Estimates for ideal, clean interfaces

Pm-3m PaIr3(100) on R-3m KLaS2(10-14)
functional: surrogate r2SCAN+rVV10
remark: this method failed a lab check: work of separation
ideal work of separation (W_sep): 1.57 J/m2

Pnnm Pd2B(101) on P63/mmc Ru(10-10)
functional: surrogate r2SCAN+rVV10
ideal work of separation (W_sep): 4.2 J/m2

P21/c TlAsS2(001) on P3121 Te(10-10)
functional: surrogate r2SCAN+rVV10
ideal work of separation (W_sep): 0.3 J/m2

film of monoclinic TaTe2 (20-1) on hexagonal AlTi4N3 (0001)
functional: surrogate r2SCAN+rVV10
ideal work of separation (W_sep): 2.09 J/m2

P213 PdGa(110) on P-4m2 AlInAs2(100) [zincblende (110)]
functional: surrogate r2SCAN+rVV10
remark: this method failed a lab check: work of separation
ideal work of separation (W_sep): 1.63 J/m2

film of cubic PrCd (110) on cubic Dy2O3 (110)
functional: surrogate r2SCAN+rVV10
remark: this method failed a lab check: work of separation
ideal work of separation (W_sep): 1.77 J/m2

film of tetragonal Sn (110) on rhombohedral RbLaO2 (0001)
functional: surrogate r2SCAN+rVV10
remark: this method failed a lab check: work of separation
ideal work of separation (W_sep): 0.31 J/m2

film of orthorhombic Ag3Sn (001) on orthorhombic Pt2Ge3 (100)
functional: surrogate r2SCAN+rVV10
ideal work of separation (W_sep): 2 J/m2

Pm-3m YbIn(100) on Fm-3m LiCl(100)
functional: surrogate r2SCAN+rVV10
remark: this method failed a lab check: work of separation
ideal work of separation (W_sep): 0.58 J/m2

film of hexagonal NbSi2 (0001) on hexagonal MoTe2 (0001)
functional: surrogate r2SCAN+rVV10
remark: this method failed a lab check: work of separation
ideal work of separation (W_sep): 0.87 J/m2

Fm-3m ZrB12(100) on Pnma NiGe(001)
functional: surrogate r2SCAN+rVV10
ideal work of separation (W_sep): 2.73 J/m2

Pnma Ca2Ge(001) on F-43m AgI(111)A
functional: surrogate r2SCAN+rVV10
ideal work of separation (W_sep): 1.26 J/m2

film of orthorhombic TiGe2 (111) on tetragonal TiAl (101)
functional: surrogate r2SCAN+rVV10
ideal work of separation (W_sep): 2.7 J/m2

film of trigonal Sb2Te (0001) on orthorhombic Co2Si (101)
functional: surrogate r2SCAN+rVV10
ideal work of separation (W_sep): 1.99 J/m2

Pm-3m LuPd(100) on P63/mmc Be(0001)
functional: surrogate r2SCAN+rVV10
ideal work of separation (W_sep): 3.16 J/m2

film of hexagonal Ti2AlN (0001) on hexagonal LiNbO2 (0001)
functional: surrogate r2SCAN+rVV10
remark: this method failed a lab check: work of separation
ideal work of separation (W_sep): 1.12 J/m2